K<sub>2</sub>TeS<sub>2</sub>O<sub>8</sub> (0 0 1) surface (P2<sub>1</sub>/c) | ML-RPBE | hydrogen adsorption energy calculated with the RPBE functional 1.01 eV
Rh2Au3 (I4/mmm), (105) surface | ML-RPBE | sulfur adsorption energy calculated with the RPBE functional -1.27 eV
ScRhCu<sub>2</sub> intermetallic (Pmmn), (0 1 0) slab | an ML model of the study of adsorption in HSE06+D4 (starting from r2SCAN's structures) | H adsorption energy (HSE06+D4) -0.85 eV
C8H9F8N4NiP (P4/nmm), (001) surface | ML-RPBE | adsorption energy of CH<sub>3</sub> calculated with the RPBE functional 1.51 eV
TiPt3 (Pm-3m), (111) surface | an ML model of the study of adsorption in HSE06+D4 (starting from r2SCAN's structures) | H adsorption energy (HSE06+D4) -0.76 eV
SiAs<sub>2</sub> (1 0 0) surface (P2<sub>1</sub>/c) | ML-RPBE | nitrogen adsorption energy calculated with the RPBE functional 1.50 eV
YAg<sub>8</sub>Ga<sub>4</sub> intermetallic (I4/mmm), (1 0 0) slab | ML-RPBE | hydrogen adsorption energy calculated with the RPBE functional -0.03 eV
Y<sub>2</sub>RuSi (yttrium ruthenium silicide) (Amm2), (0 1 0) slab | ML-RPBE | oxygen adsorption energy calculated with the RPBE functional -2.26 eV
Ca<sub>2</sub>Ag<sub>3</sub>ZnAl<sub>4</sub> intermetallic (P-4m2), (1 0 0) slab | ML-RPBE | oxygen adsorption energy calculated with the RPBE functional -1.96 eV
Ti<sub>2</sub>Ta<sub>2</sub>Pt intermetallic (I4/mmm), (0 0 1) slab | ML-DFT (r2SCAN) | r2SCAN-calculated adsorption energy E<sub>ads</sub> for NH<sub>3</sub> -1.12 eV
LaYPd2As2 (P-3m1), (10-11) surface | ML-DFT (r2SCAN) | r2SCAN-calculated adsorption energy E<sub>ads</sub> for NH<sub>3</sub> -1.00 eV
Ac<sub>5</sub>TiTe<sub>4</sub> (actinium titanium telluride) (I4/m), (1 2 1) slab | ML-RPBE | nitrogen adsorption energy calculated with the RPBE functional -1.95 eV
Bi<sub>2</sub>Fe<sub>2</sub>In<sub>2</sub>Nb<sub>6</sub>LiB<sub>4</sub> (1 1 0) surface (Fm-3m) | ML-DFT (r2SCAN) | r2SCAN-calculated adsorption energy E<sub>ads</sub> for NH<sub>3</sub> -1.24 eV
V<sub>3</sub>Mo<sub>3</sub>B<sub>8</sub> (vanadium molybdenum boride) (Pmm2), (1 1 2) slab | ML-RPBE | nitrogen adsorption energy calculated with the RPBE functional -0.93 eV
Ti2PdO (Fd-3m), (100) surface | ML-RPBE | nitrogen adsorption energy calculated with the RPBE functional -2.01 eV
ZrTi<sub>3</sub>Si<sub>4</sub> (zirconium titanium silicide) (P321), (11-20) slab | an ML model of the study of adsorption in HSE06 (starting from r2SCAN's structures) | HSE06 adsorption energy of OH -1.55 eV